ML-r2SCAN+U+rVV10 predicts that the (1-11) surface plane of triclinic TlNi2GeO3(InO4) in P1 has an ionization potential of 6.33 eV. ML-r2SCAN+rVV10 gives the (001) surface plane of monoclinic ZrSe2O in P2_1/m an ionization potential of 5.76 eV.